Surrogate-model predictions

1. monoclinic zirconium dioxide (space group P21/c), V_Zr-V_Zr pair: surrogate HSE06 (remark: shallow levels aren't counted) (2−/−) defect level above the top of the valence band 1.79 eV
2. GaN (gallium(III) nitride), Mn_Ga-As_Ga pair: ML-estimated HSE06 (remark: shallow levels aren't counted) (−/0) defect level above the top of the valence band 2.95 eV
3. InGaZnO4 (IGZO) (space group P2/m), Sr_In-La_Ga pair, an ordered alloy: ML-estimated HSE06 (remark: shallow levels aren't counted) (0/+) defect level above the top of the valence band 0.37 eV
4. sinoite (disilicon dinitride oxide), Ni_i-V_Si pair: ML-estimated HSE06 (remark: shallow levels aren't counted) (−/0) defect level above the top of the valence band 2.05 eV
5. wurtzite BeO, complex of beryllium-site gallium and beryllium-site silver: ML-estimated HSE06 (remark: shallow levels aren't counted) (0/+) defect level above the top of the valence band 2 eV
6. 3C-silicon carbide, Co_i-In_C pair: ML-predicted HSE06 (remark: shallow levels aren't counted) (2+/3+) defect level above the top of the valence band 0.07 eV
7. tungstenite (tungsten disulphide) (space group P63/mmc), H_i-Mg_W pair: ML-predicted HSE06 (remark: shallow levels aren't counted) (2−/−) defect level above the top of the valence band 0.59 eV
8. GaAs (gallium(III) arsenide), Se_As-O_As pair: surrogate HSE06 (remark: shallow levels aren't counted) (0/2+) defect level above the top of the valence band 0.54 eV
9. alpha-aluminum oxide (space group R-3c), vanadium in an interstitial position next to Be in an interstitial position: surrogate HSE06 (remark: shallow levels aren't counted) (+/3+) defect level above the top of the valence band 5.01 eV
10. h-boron nitride (space group P63/mmc), Fe_i-Ca_B pair: ML-estimated HSE06 (remark: shallow levels aren't counted) (0/+) defect level above the top of the valence band 2.4 eV
11. diamond cubic Si (space group Fd-3m), Se on Si's site next to interstitial Co: ML-HSE06 (remark: shallow levels aren't counted) (+/2+) defect level above the top of the valence band 0.12 eV
12. zinc-blende InP (space group F-43m), interstitial Fe next to interstitial Ni: estimated HSE06 (remark: shallow levels aren't counted) (0/+) defect level above the top of the valence band 0.98 eV
13. monoclinic hafnia, B_Hf-Al_Hf pair: ML-estimated HSE06 (remark: shallow levels aren't counted) (2−/0) defect level above the top of the valence band 1.51 eV
14. rutile SnO2 (space group P42/mnm), Zr on Sn's site next to interstitial C: ML-estimated HSE06 (remark: shallow levels aren't counted) (0/2+) defect level above the top of the valence band 2.54 eV
15. β-silicon nitride, Fe_i-Si_N pair: ML-estimated HSE06 (remark: shallow levels aren't counted) (−/0) defect level above the top of the valence band 4.11 eV
16. hafnon (hafnium orthosilicate), Sn_Si-Re_Si pair: ML-predicted HSE06 (remark: shallow levels aren't counted) (2+/3+) defect level above the top of the valence band 2.23 eV
17. zinc-blende GaSb (space group F-43m), Ga on Sb's site next to Li on Ga's site: ML-predicted HSE06 (remark: shallow levels aren't counted) (2−/−) defect level above the top of the valence band 0.17 eV
18. CuAu-I ordered In0.5Ga0.5As (space group P-4m2), V_In-Ca_In pair, an ordered alloy: ML-estimated HSE06 (remark: shallow levels aren't counted) (−/0) defect level above the top of the valence band 0.37 eV
19. alpha-quartz germania (space group P3121), Hf_Ge-Be_Ge pair: ML-predicted HSE06 (remark: shallow levels aren't counted) (−/0) defect level above the top of the valence band 2.59 eV
20. cubic scandia, N_O-As_Sc pair: ML-HSE06 (remark: shallow levels aren't counted) (5+/6+) defect level above the top of the valence band 0.57 eV
21. anatase (titania), vanadium in an interstitial position next to a Mg-for-Ti substitution: surrogate HSE06 (remark: shallow levels aren't counted) (0/+) defect level above the top of the valence band 2.89 eV
22. ZnO (zinc(II) oxide), Y_Zn-P_Zn pair: ML-predicted HSE06 (remark: shallow levels aren't counted) (2+/4+) defect level above the top of the valence band 1.24 eV
23. 2H-WSe2 (space group P63/mmc), Hf on W's site next to interstitial H: ML-estimated HSE06 (remark: shallow levels aren't counted) (−/0) defect level above the top of the valence band 0.16 eV
24. alpha-quartz silicon dioxide (space group P3221), V_Si-Si_O pair: estimated HSE06 (remark: shallow levels aren't counted) (2+/3+) defect level above the top of the valence band 1.77 eV